Estimates, from a fitted model

For each compound: ML-estimated band gap [electronvolts]; ML-estimated room-temperature thermal conductivity [W m⁻¹ K⁻¹]
KTaSe$_2$O$_7$ = 4.5, 1.66
Gd(InTe$_2$)$_3$ = 0.70, 0.64
Sc$_4$In$_2$NiS$_{10}$ = 1.4, 2.09
Na2PbO3 = 2.6, 2.90
CaMnS$_3$ = 1.5, 1.77
Mo$_{0.16}$Ta$_{0.84}$O$_2$ = 1.1, 2.78
Er$_{0.05}$La$_{0.95}$I$_3$ = 3.2, 0.63
Ge0.03Si0.97O2 = 8.4, 5.1
Y$_4$GaAsSe$_9$ = 1.5, 0.76
Si$_4$P$_4$Rh = 1.8, 12.0
Rb$_{0.6}$Cs$_{0.4}$O$_2$ = 1.9, 0.95
LaTlS2 = 2.5, 1.22
Rb$_3$BiSe$_3$ = 1.8, 0.57
Tl$_6$Zn$_{0.05}$Cu$_{0.95}$Te$_2$O$_{10}$ = 2.3, 1.12
La$_{0.84}$Y$_{0.16}$H$_3$ = 2.1, 3.37
I-42m Cu2MoS4 = 1.7, 5.3